According to ML-r2SCAN, YMgNi in Cmcm, no. 63 has an interband imaginary permittivity ε″ at 1 eV of 33.9. According to ML-r2SCAN, Sc2Ir3Zr in Cmmm, no. 65 has a ħω_p (intraband, unscreened) of 5.22 eV. According to ML-r²SCAN+rVV10, PtPo5 in C2/m, no. 12 has a root-mean-square Fermi velocity of 8.3 ×10⁵ m/s. At the ML-r2SCAN level, InO in Fm-3m, no. 225 (T/K = 300) shows a CV per unit volume of 2.27 MJ/(m³ K).